Estimates for ideal, clean interfaces

cubic niobium carbide (100)/rhombohedral barium hexafluorotitanate (11-20) stack by surrogate r²SCAN+rVV10 (remark: this method failed a lab check: work of separation) => work of separation 0.61 J/m²
Ia-3 Mg3P2(110) on F-43m CdS(110) by surrogate r²SCAN+rVV10 => work of separation 1.6 J/m²
orthorhombic platinum digermanide (010)/cubic carbon (100) stack by surrogate r²SCAN+rVV10 (remark: this method failed a lab check: work of separation) => work of separation 4.11 J/m²
tetragonal FeNi (001)/rhombohedral zinc metastannate (11-20) stack by surrogate r²SCAN+rVV10 (remark: this method failed a lab check: work of separation) => work of separation 3.17 J/m²
P42/mnm GeO2(101) on R-3c NdAlO3(0001) by surrogate r²SCAN+rVV10 => work of separation 1.47 J/m²
hexagonal titanium (10-10)/thortveitite-type indium disilicate (110) stack by surrogate r²SCAN+rVV10 (remark: this method failed a lab check: work of separation) => work of separation 3.32 J/m²
fcc thorium (110)/cubic hafnium nitride (100) stack by surrogate r²SCAN+rVV10 => work of separation 1.99 J/m²
hexagonal tungsten mononitride (10-10)/δ-Ni2Si (101) stack by surrogate r²SCAN+rVV10 => work of separation 1.86 J/m²